Approximate values from a learned model for possibly hypothetical materials (not calculations)

ML-r2SCAN meta-GGA run on Sc14Ni7Sn3Sb14Pb in Pm finished: Fermi velocity v_F (rms) = 3.36 ×10⁵ m/s
ML-r²SCAN+rVV10 run on PtOS in C2/m, T = 300 K finished: thermal diffusivity α (lattice only) = 37.1 mm²/s
ML-r2SCAN meta-GGA run on SrMgCdN2 in C2/m finished: volume = 16.4 Å3/atom
ML-r²SCAN + SOC run on Er2SiO4Se in Pbcm finished: spin splitting of the conduction band = 0.0 meV
ML-DD-RSH-CAM run on AuOF in R-3, N atom occupying an O lattice site (remark: further charges may be stable) finished: E_c − ε(+/0) = 3.41 eV
ML-r2SCAN meta-GGA run on Ba2Y(BO3)2Cl in P21/m finished: binding energy of the electron polaron = 202 meV
ML-r²SCAN+rVV10 run on amorphous H37C20Zr28Si15 at 2.054 g/cm³ (remark: a learned potential made the glass; the potential biases the coordination) finished: ⟨CN⟩ = 5.2
ML-r2SCAN meta-GGA run on V2NiP3 in C2/m finished: lightness (L*) = 75.7